Machine-learning estimates, not calculations

* cubic Sc2O3 [Ia-3], Be incorporated on the Sc sublattice adjacent to Na incorporated on the Sc sublattice: estimated HSE06 pair binding energy ((Be_Sc–Na_Sc)^{0} formed from Be_Sc^{0} + Na_Sc^{0}, isolated defects minus complex) 1.4 eV
* zinc-blende InP, B incorporated on the In sublattice adjacent to Ge incorporated on the In sublattice: estimated HSE06 pair binding energy (Fermi energy at the conduction band edge, isolated defects minus complex) -0.08 eV
* SiO2 [P3221], Ga migration by the interstitial mechanism, α-quartz, charge -1: estimated HSE06 migration barrier 0.68 eV
* antiferrodistortive SrTiO3, Cd incorporated on the Ti sublattice adjacent to interstitial O: ML-predicted HSE06 pair binding energy ((Cd_Ti–O_i)^{-2} formed from Cd_Ti^{-2} + O_i^{0}, isolated defects minus complex) 0.13 eV